Estimates, from a fitted model

For each compound: ML-estimated ionization energy [electron-volts]; ML-estimated highest phonon frequency [cm⁻¹]; ML-estimated ΔH_f [eV/atom]; ML-estimated band-gap energy [eV]; ML-estimated bulk modulus [gigapascals]
CH₆NGeCl₃ = 7.3 2828 -0.51 4.3 10
Ge5Te4S = 4.9 212 -0.23 0.65 37
H₆PbCNF₃ = 7.2 2940 -1.0 4.1 21
Rb₁.₉TeH₀.₄₈N₀.₁Cl₆ = 6.9 637 -1.3 2.6 14
H₅HgC₂SON₆ = 7.3 3549 0.03 3.4 17
ytterbium thulium iodide Yb₀.₂Tm₀.₈I₃ = 6.4 177 -1.6 2.9 14
GeH₅I₃N₂C = 5.6 2761 -0.29 1.8 11
rubidium nickel iodide Rb₃NiI₅ = 5.7 185 -1.2 1.4 11
iron iodide FeI = 5.7 234 -0.27 2.5 22
neodymium gallium phosphide NdGaP₂ = 5.0 350 -1.1 1.1 90
tellurium dichloride = 6.6 314 -0.51 2.3 15